These calculated values have been blurred a little, so none is exact.

Using approximate r2SCAN with HSE06 band edges, we find that the electron barrier for ZrSi2 on InAlP2(110) (remark: this method failed a lab check: a barrier's change between two contacts on one III–V crystal; this method failed a lab check: a barrier's change between two nitrides or other such compounds on Si or Ge) is about 0.9 eV.
The segregation energy (from the interior of GaN) obtained with approximate r2SCAN for S substituting for N at the In0.25Ga0.75N/GaN(0001) heterointerface (2.85×10¹⁴ atoms/cm²) is about -0.5 eV.
Modelling Y on Zr's site next to a vacancy of O in ZrSiO4 (I41/amd) with approximate HSE06, one finds that the binding energy (positive if they attract) (between neutral defects) is 3.0 eV.
In the case of an O self-interstitial next to an Al atom occupying a La lattice site in hexagonal La2O3 (P-3m1, #164), the metastable transition level below conduction band (0/-1) from approximate HSE06 is 2.5 eV.
With the approximate HSE06 functional, the transition level below conduction band (+2/+1) for a vacancy on the La sublattice next to a F atom occupying an O lattice site in rhombohedral perovskite AlLaO3 works out to about 4.82 eV.
At the approximate r2SCAN+rVV10 with HSE06 band edges level, the hole barrier for Pt(110)/monolayer antimonene (remark: the sheet didn't stay whole; this method failed a lab check: a barrier's change between two contacts, against spectra) is 0.75 eV.
The short answer is that the approximate r2SCAN+rVV10 with HSE06 band edges conduction offset (film less substrate) for trigonal HfSe2(0001) on top of tetragonal Sr3Ti2O7(001) is about -2.1 eV.
Approximate r2SCAN+rVV10 with HSE06 band edges predicts the valence offset (film less substrate) for Pm-3m BaZrO3(110) on Pnma GeS(001) to be about -2.6 eV.
The approximate r2SCAN functional places the vacancy formation energy for vacancy-assisted diffusion of substitutional Ru on Al sites in fcc Al at about 0.5 eV.
